Estimated by a model fitted to DFT

Pm-3m HoHg(110) on Pm-3m Sr3BiN(110) by estimated r²SCAN+rVV10 (remark: this method failed a lab check: work of separation) => separation work 1.28 J m-2